Please note that all values here are machine-learned estimates of the indicated method's results, not actual calculations or measurements. Some random noise has been added.

Going by ML-predicted HSE06, the binding energy for Cd on the Si sublattice next to W at an interstitial site in SiGe, ordered as zinc blende (the real alloy is random) (remark: all defects neutral) should be 1.5 eV.
Note on one Ti atom in an interstitial position bound to the BV cluster in silicon: incremental binding energy (separate cluster and interstitial minus the combined complex, all neutral) with ML-predicted HSE06 is 4.2 eV.
As for one Au atom in place of a host Ge atom and one Zr atom in an interstitial position on neighbouring sites in SiGe (F-43m), the binding energy (energy released when two neutral defects form a neutral pair) with ML-predicted HSE06 comes out at 2.1 eV.
Question: For SiGe (F-43m) with interstitial Ta sitting right next to Bi substituting for Si, what is the pair binding energy (neutral charge states, negative if unbound) in ML-predicted HSE06? Answer: -0.2 eV.
Here the incremental interstitial binding energy for the defect in Si made by adding Mo at an interstitial site to a vacancy whose nearest neighbours include one Bi (remark: all defects neutral) is given by ML-predicted HSE06 as 2.8 eV.
Evaluating the capture energy (drop in energy on adding one neutral interstitial to the neutral cluster) for a vacancy with three Al on neighbouring lattice sites in germanium after capturing interstitial Li with ML-predicted HSE06 gives about 1.2 eV.
